Surrogate-model predictions

Q: What does ML-estimated HSE06 hybrid DFT give for the Re_Zr–Sr_Hf pair in hafnium zirconate (Pc, monoclinic) (ordered alloy) (remark: shallow levels aren't counted)?
A: The ε(0/-) − Ev is 3.14 eV.

Task: estimate the ML-predicted HSE06 hybrid DFT result for Sc on In's site next to Si on In's site in bixbyite In2O3 (Ia-3) (remark: shallow levels aren't counted).
Answer: ε(2+/+) − Ev 0.52 eV